Within ML-DFT-r2SCAN, Sc2MgCd4Ge3 [P-4m2, tetragonal] is found to have a Drude plasma frequency of 3.3 eV.
ZrMn2Ga4 [I4/mmm, tetragonal] was studied in ML-DFT-r2SCAN, where its Drude plasma frequency equals 3.2 eV.
Ce6Y3Sc8Cu3 [P-6, hexagonal] was studied in ML-DFT-r2SCAN, where its Drude plasma frequency equals 1.4 eV.
Cu6InSn [Pmm2] was studied in ML-DFT-r2SCAN, where its Drude plasma frequency equals 7.6 eV.
Rh5Ge7 [I4mm] was studied in ML-DFT-r2SCAN, where its Drude plasma frequency equals 2.8 eV.
Sr2MgGe4Pt2Au [P2_1/m, monoclinic] was studied in ML-DFT-r2SCAN, where its Drude plasma frequency equals 4.4 eV.
Within ML-DFT-r2SCAN, Y2AlSe [R-3m, rhombohedral] is found to have a Drude plasma frequency of 3.4 eV.
Within ML-DFT-r2SCAN, IrPtAl2 [P4/mmm, tetragonal] is found to have a Drude plasma frequency of 6.3 eV.
Pr2MnNb2Ge4Ru7 [C2/m, monoclinic] was studied in ML-r²SCAN, from the Fermi surface, where its average plasma frequency ωp equals 2.1 eV.
TiIr4 [I4/m, tetragonal] was studied in ML-DFT-r2SCAN, where its Drude plasma frequency equals 4.1 eV.
Ba16Ti3Al9Pd4 [P-1, triclinic] was studied in ML-DFT-r2SCAN, where its Drude plasma frequency equals 1.1 eV.
NiIr3O6 [P2/m, monoclinic] was studied in ML-r²SCAN+U, where its Drude plasma frequency equals 2.9 eV.
La2Y3Co [P-1, triclinic] was studied in ML-DFT-r2SCAN, where its Drude plasma frequency equals 1.7 eV.
Within ML-DFT-r2SCAN, Pd2PtBi4 [R-3m, rhombohedral] is found to have a Drude plasma frequency of 6.0 eV.
Within ML-DFT-r2SCAN, Sr2AuAl2 [C2/m, monoclinic] is found to have a Drude plasma frequency of 2.9 eV.
Within an ML model of the bands' velocities (r²SCAN, with PBEsol's spin-orbit correction), WCr4Al [F-43m, cubic] is found to have a plasma energy ħω_p (r2SCAN) of 4.2 eV.
KMo6S12 [P-1, triclinic] was studied in ML-r²SCAN+rVV10, where its Drude plasma frequency equals 1.1 eV.
Within ML-r²SCAN, from the Fermi surface, Sc3Se2S [P6_3/mmc, hexagonal] is found to have an average plasma frequency ωp of 3.4 eV.
LaSc2CdGa2Ni3 [R-3m, rhombohedral] was studied in ML-DFT-r2SCAN, where its Drude plasma frequency equals 3.4 eV.
ScNi2Hg2 [Pnma, orthorhombic] was studied in ML-r²SCAN+rVV10, where its Drude plasma frequency equals 3.7 eV.
Within ML-DFT-r2SCAN, Ba5AgGa2 [I4/mcm] is found to have a Drude plasma frequency of 1.6 eV.
Within ML-DFT-r2SCAN, Sc12Ni6Ru3Pt16Pb2 [R-3m, rhombohedral] is found to have a Drude plasma frequency of 2.2 eV.
Co4Pb [Cmmm] was studied in ML-DFT-r2SCAN, where its Drude plasma frequency equals 4.8 eV.
Sn6BSe5 [C2/m, monoclinic] was studied in ML-DFT-r2SCAN, where its Drude plasma frequency equals 3.4 eV.
Within ML-DFT-r2SCAN, DyNiB4 [Pbam, orthorhombic] is found to have a Drude plasma frequency of 3.1 eV.
Ca3Fe6Tc6Ni8B6 [P3m1, trigonal] was studied in ML-DFT-r2SCAN, where its Drude plasma frequency equals 1.7 eV.
Na2Co5C3 [Cm, monoclinic] was studied in ML-DFT-r2SCAN, where its Drude plasma frequency equals 1.8 eV.
Within ML-DFT-r2SCAN, ordered HfGe0.125Si0.875 [Pm, monoclinic] is found to have a Drude plasma frequency of 2.8 eV.
NiCo2S6 [P-31m, trigonal] was studied in ML-r²SCAN+rVV10, where its Drude plasma frequency equals 3.3 eV.
Within ML-DFT-r2SCAN, MgZr5Si3NiAg3 [P63/mcm] is found to have a Drude plasma frequency of 2.2 eV.
Cr2Si2Au [Pmmn, orthorhombic] was studied in ML-DFT-r2SCAN, where its Drude plasma frequency equals 2.2 eV.
YbZn2P2 [P6_3/mmc, hexagonal] was studied in ML-DFT-r2SCAN, where its Drude plasma frequency equals 1.0 eV.